Estimates for ideal, clean interfaces

Crystal; Functional; Remark; Result
Pd₃Te₂(010)/ZnSe(100) interface; surrogate r2SCAN+rVV10; this method failed a lab check: work of separation; work per unit area to separate the interface into two free surfaces 0.9 J/m^2
HoMg(100)/Mo(111) interface; surrogate r2SCAN+rVV10; -; work per unit area to separate the interface into two free surfaces 3.5 J/m^2
NbRu(101)/BaSi₂O₅(100) interface; surrogate r2SCAN+rVV10; this method failed a lab check: work of separation; work per unit area to separate the interface into two free surfaces 1.2 J/m^2
Si(100)/KLaO₂(101̄4) interface; surrogate r2SCAN+rVV10; -; work per unit area to separate the interface into two free surfaces 1.6 J/m^2
TiAl₃(001)/ZrB₂(112̄0) interface; surrogate r2SCAN+rVV10; -; work per unit area to separate the interface into two free surfaces 3.9 J/m^2
Re(0001)/BN(110) (zinc blende structure); surrogate r2SCAN+rVV10; this method failed its lab check; reversible work per unit area to separate the interface into two free surfaces 2.4 J/m^2
Mg(0001)/Ir₃Si(101) interface; surrogate r2SCAN+rVV10; -; work per unit area to separate the interface into two free surfaces 3.5 J/m^2
P-3m1 Hf2N2S(0001) on P21/m V2O5(001); surrogate r2SCAN+rVV10; -; work per unit area to separate the interface into two free surfaces 0.8 J/m^2